{"compound": "rhombohedral Pt₃Ag₂Al₂Mg₂", "space_group": "R3̄c", "method": "ML-r²SCAN", "intraband plasma frequency [eV]": 5.39}